BaGdZn₃CoO₇ in P6₃mc was studied in ML-HSE, where its high-frequency dielectric constant equals 4.01.
Li₅AgTa₂Te₈ in P4̄2m was studied in ML-HSE, where its high-frequency dielectric constant equals 4.41.
Sr₃Sn₂O₇ in I4/mmm was studied in ML-HSE, where its high-frequency dielectric constant equals 3.60.
Within ML-r²SCAN, Sr₂CeO₄ in Pbam is found to have a high-frequency dielectric constant of 4.01.
Na₉Mg₄Mn₂F₂₁ in C2 was studied in ML-HSE, where its high-frequency dielectric constant equals 1.90.
Na₂Sb₄S₇ in P1̄ was studied in ML-HSE06, on the structure from r²SCAN+rVV10, where its optical dielectric constant ε∞ calculated with HSE06 equals 7.01.
Within ML-r²SCANh, Sr₂LuSbO₆ in Fm3̄m is found to have a high-frequency dielectric constant of 3.59.
Within ML-r²SCAN, ZnTiO₃ in R3̄ is found to have an ε_elec from r2SCAN of 5.28.
Within ML-r²SCANh, LiInTe₂ in P4̄m2 is found to have a high-frequency dielectric constant of 6.24.
KN in P2₁/c was studied in ML-r²SCAN and r²SCAN+rVV10, where its high-frequency dielectric constant equals 4.36.
Within ML-HSE, SrHfSnS₅ in Pbam is found to have a high-frequency dielectric constant of 6.51.
Within ML-r²SCAN+U and HSE06, Cu₂CoB₂O₆ in P2₁/c is found to have a high-frequency dielectric constant of 3.59.
Al₄As₃P in I4̄2m was studied in ML-r²SCAN, where its ε_elec from r2SCAN equals 8.0.
Mg₃Ti₂MnO₈ in Pc was studied in ML-HSE, where its high-frequency dielectric constant equals 4.08.
Sr₂ZnP₂ in Ibam was studied in ML-r²SCAN and r²SCAN+rVV10, where its high-frequency dielectric constant equals 7.95.
AlScTa2O8 in I-4m2 was studied in ML-r²SCAN, where its high-frequency dielectric constant equals 4.77.
Within ML-r²SCANh, SmLuO2(O2) in Cm is found to have a high-frequency dielectric constant of 3.80.
Within ML-r²SCAN, Gd₃Sc₅O₁₂ in Ia3̄d is found to have an ε_elec from r2SCAN of 4.11.
Within ML-HSE, LiCr(SO₄)₂ in P3̄ is found to have a high-frequency dielectric constant of 2.79.
Within ML-r²SCAN, SrLaGaO₄ in P2₁2₁2₁ is found to have a high-frequency dielectric constant of 3.89.
Within ML-HSE, Cu₃Al₄V₆O₂₄ in Ibam is found to have a high-frequency dielectric constant of 3.76.
Within ML-r²SCAN, In₂SiSe₃ in P1̄ is found to have an ε_elec from r2SCAN of 9.7.
In₇ScO₁₂ in C2/c was studied in ML-HSE, where its high-frequency dielectric constant equals 4.02.
Within ML-HSE, Y3InS6 in R3 is found to have a high-frequency dielectric constant of 5.90.
Within ML-r²SCAN, Sr2SnO4 in Pbam is found to have an ε_elec from r2SCAN of 3.68.
Within ML-r²SCAN, SrMgSiO₄ in P6₃ is found to have a high-frequency dielectric constant of 2.70.
Within ML-HSE, BaAl₂GeS₆ in P1 is found to have a high-frequency dielectric constant of 4.73.
La₃BiS₆ in Cmc2₁ was studied in ML-HSE, where its high-frequency dielectric constant equals 6.51.
Co(CaF₄)F in C2/c was studied in ML-r²SCAN+U and HSE06, where its high-frequency dielectric constant equals 2.24.
Sn₃UO₈ in Cmmm was studied in ML-HSE06, on the structure from r²SCAN+U, where its high-frequency dielectric constant equals 4.24.
Within ML-r²SCAN, Ca₃V₂O₈ in R3̄m is found to have an ε_elec from r2SCAN of 3.79.
Within ML-r²SCAN, Cd3Zn8SnS12 in P1 is found to have an ε_elec from r2SCAN of 5.90.